Learned estimates of DFT results for materials that may not exist (not simulated directly):

Crystal	Functional	Remark	Contact angle [degrees]
Zn(0001) on SiC(110) (zinc blende structure)	ML-r2SCAN+rVV10	this method failed a lab check	0
Ir(001)–CrB-type NbB(010) interface	ML-r2SCAN+rVV10	this method failed a lab check	47
Cr(110)–fluorite-type CeO2(111) interface	ML-r2SCAN+rVV10	this method failed a lab check	102
Ir(111) on PbWO4(001) (scheelite structure)	ML-r2SCAN+rVV10	this method failed a lab check	134
CuAu(101)–Al-terminated γ-LiAlO2-type LiAlO2(101) interface	ML-r2SCAN+rVV10	this method failed a lab check	102
Pt(111) on Ta-ended TaN(10−12) (tungsten carbide structure)	ML-r2SCAN+rVV10	this method failed a lab check	1
Co(0001)–Pb-terminated tetragonal perovskite-type PbTiO3(100) interface	ML-r2SCAN+rVV10	this method failed a lab check	126
Au(111) on W2B(101) (CuAl2 structure)	ML-r2SCAN+rVV10	this method failed a lab check	0
CuZn(110)–MnP-type NiGe(210) interface	ML-r2SCAN+rVV10	this method failed a lab check	62
Sn(100)–rock salt-type LiF(110) interface	ML-r2SCAN+rVV10	this method failed a lab check	115
Pb(111)–δ-MoN-type MoN(10−10) interface	ML-r2SCAN+rVV10	this method failed a lab check	5
Zr(0001)–scheelite-type PbWO4(101) interface	ML-r2SCAN+rVV10	this method failed a lab check	92
La(001)–scheelite-type HfGeO4(001) interface	ML-r2SCAN+rVV10	this method failed a lab check	6
V(110)–scheelite-type SrMoO4(001) interface	ML-r2SCAN+rVV10	this method failed a lab check	99
Re(0001)–orthorhombic perovskite-type CaTiO3(100) interface	ML-r2SCAN+rVV10	this method failed a lab check	123
Mg(0001)–wurtzite-type AlN(11−20) interface	ML-r2SCAN+rVV10	this method failed a lab check	38